Properties predicted by machine learning (not calculations):

We ran ML-DFT-r2SCAN on Ba7 O88 Ta32 Zn1 in P312, No. 149 and found that its ionic permittivity is 21.6.
When Sm8Al6In12Ga4O45 in Imm2 is calculated with ML-DFT-r2SCAN, the ionic permittivity is 12.0.